Estimates from a network trained on simulations for possibly hypothetical materials.

ML-r²SCAN+U and HSE06 run on LiMnF5 (P212121) finished: static dielectric constant κ = 5.95
ML-PBE0 run on LuCuLiO3 (P21/c) finished: static dielectric constant κ = 14.7
ML-r²SCAN and r²SCAN+rVV10 run on Ge2BiAs3 (C2/m) finished: static dielectric constant κ = 16.2
ML-HSEsol run on CdZnCs2Te3 (P21/c) finished: static dielectric constant κ = 9.5
ML-r²SCAN and r²SCAN+rVV10 run on TlKS2 (R-3m) finished: static dielectric constant κ = 17.2
ML-r²SCAN run on InLaOSe2 (Aem2) finished: static dielectric constant κ = 20.1
ML-r²SCAN+U, with HSE06's ε∞ run on quadruple perovskite Sn4Cu3SrO12 finished: static dielectric constant κ = 13.5
ML-r²SCAN+U+rVV10 run on VTaO5 (P21/c) finished: static dielectric constant κ = 33.4
ML-r²SCAN and HSE06 run on belovite-type NaSr3GdP3O12F finished: static dielectric constant κ = 10.1
ML-r²SCAN and HSE06 run on Cs2Pt2O5 (Pna21) finished: static dielectric constant κ = 7.5
ML-r²SCAN+U and HSE06 run on MoNbO4 (P21/c) finished: static dielectric constant κ = 38.2
ML-r²SCAN and HSE06 run on double perovskite IrCaSr2O6 finished: static dielectric constant κ = 16.7